Machine-learning estimates, not calculations

Ir(110) (Fm-3m)/Ir3Si(001) (I4/mcm)
functional: surrogate r²SCAN+rVV10
ideal work of separation (W_sep): 5.36 J m-2